Properties predicted by machine learning (not calculations):

ML-r2SCAN+rVV10 with HSE06 band edges run on film of Ir(111) on V₂O₅(001) finished: n-type SBH = 0.5 eV
ML-r2SCAN+rVV10 with HSE06 band edges run on film of Zr(0001) on Sc₂O₃(110) finished: n-type SBH = 1.2 eV
ML-r2SCAN+rVV10 with HSE06 band edges run on Pb(001) on TiO2-ended SrTiO3(001) (cubic perovskite structure) finished: n-type SBH = 0.3 eV
ML-r2SCAN+rVV10 with HSE06 band edges run on film of Al₃Sc(111) on Ca-terminated CaTiO₃(010) finished: n-type SBH = 0.3 eV
ML-r2SCAN+rVV10 with HSE06 band edges run on film of Pt₃Sn(111) on corundum-type Ga₂O₃(0001) finished: n-type SBH = 2.1 eV
ML-r2SCAN+rVV10 with HSE06 band edges run on film of Ni(001) on BaF₂(111) finished: n-type SBH = 3.2 eV
ML-r2SCAN+rVV10 with HSE06 band edges run on film of RuAl(110) on CaCO₃(101̄4) finished: n-type SBH = 3.5 eV
ML-r2SCAN+rVV10 with HSE06 band edges run on film of CuAu(101) on YAlO₃(100) finished: n-type SBH = 3.6 eV
ML-r2SCAN+rVV10 with HSE06 band edges run on film of NiAl(110) on YF₃(010) finished: n-type SBH = 3.5 eV
ML-r2SCAN+rVV10 with HSE06 band edges run on film of Au(111) on ThO₂(110) finished: n-type SBH = 4.3 eV
ML-r2SCAN+rVV10 with HSE06 band edges run on film of Ni(001) on LiTaO₃(101̄0) finished: n-type SBH = 1.5 eV
ML-r2SCAN+rVV10 with HSE06 band edges run on film of Cu(001) on Sn-terminated CaSnO₃(010) finished: n-type SBH = 1.4 eV
ML-r2SCAN+rVV10 with HSE06 band edges run on film of NiAl(110) on LaScO₃(001) finished: n-type SBH = 2.2 eV
ML-r2SCAN+rVV10 with HSE06 band edges run on film of AgMg(110) on Ta₂O₅(110) finished: n-type SBH = 0.8 eV
ML-r2SCAN+rVV10 with HSE06 band edges run on film of V(110) on Zr-terminated CaZrO₃(010) finished: n-type SBH = 1.5 eV
ML-r2SCAN+rVV10 with HSE06 band edges run on film of Rh(001) on diamond-type C(110) finished: n-type SBH = 4.1 eV